Machine-learning estimates, not calculations

{"compound": "α-quartz SiO2", "system": "Cu interstitial adjacent to Re on the Si sublattice", "method": "ML-estimated HSE06", "remark": "shallow levels aren't counted", "E_C − ε(0/-1) [eV]": 1.47}
{"compound": "wurtzite ZnO", "system": "substitutional Zr on the Zn site in the first coordination shell of substitutional Ti on the Zn site", "method": "estimated HSE06", "remark": "shallow levels aren't counted", "ε(+4/+3) measured down from the conduction band edge [eV]": 1.05}
{"compound": "bixbyite In2O3", "space_group": "Ia-3", "system": "Cd on In's site next to N on O's site", "method": "ML-predicted HSE06", "remark": "shallow levels aren't counted", "thermodynamic +2/+1 level above the valence band [eV]": 1.86}
{"compound": "SiC", "system": "interstitial Ti atom [0], 4H", "method": "ML-estimated r2SCAN", "migration barrier [eV]": 2.64}
{"compound": "zinc-blende ZnS", "system": "Sr in interstitial configuration, q = +2", "method": "ML-predicted HSE06", "migration energy [eV]": 1.09}
{"compound": "germanium", "system": "nearest-neighbor pair of substitutional Te on the Ge sublattice and As at a Ge site", "method": "surrogate HSE06", "remark": "shallow levels aren't counted", "energy of the +3/+2 transition below the conduction band bottom [eV]": 0.61}
{"compound": "hexagonal BN", "system": "Ni_i interstitial beside an extra, interstitial hydrogen atom", "method": "ML-HSE06", "energy lowering upon pairing, H_i(+1) + Ni_i(0) → H_i–Ni_i(+1) [eV]": 1.09}
{"compound": "wurtzite BeO", "system": "nearest-neighbor pair of a S_O substitution and a N atom occupying an O site", "method": "ML-predicted HSE06", "fixed-charge binding energy for N_O(0) + S_O(+1) → N_O–S_O(+1) [eV]": 1.48}
{"compound": "ceria (CeO2)", "space_group": "Fm-3m", "system": "interstitial Cr next to interstitial vanadium (V, which isn't a vacancy)", "method": "ML-predicted HSE06", "remark": "shallow levels aren't counted", "(2+/+) double donor level above the valence band [eV]": 2.68}
{"compound": "rhombohedral LaAlO3", "system": "complex of K substituting for La and a vacant Al site", "method": "ML-estimated HSE06", "binding energy (positive if they attract) (K_La(-2) + v_Al(-3) → K_La–v_Al(-5)) [eV]": -0.88}
{"compound": "InGaZnO4", "space_group": "P2/m", "system": "complex of a Ge_Zn substitution and Mg substituting for In, an ordered alloy", "method": "surrogate HSE06", "binding energy with pair and constituents neutral [eV]": 3.14}
{"compound": "MgO", "system": "-2 state of Sr_Mg bound to a nearest-neighbour Mg vacancy, rock-salt", "method": "ML-r2SCAN", "migration barrier [eV]": 2.58}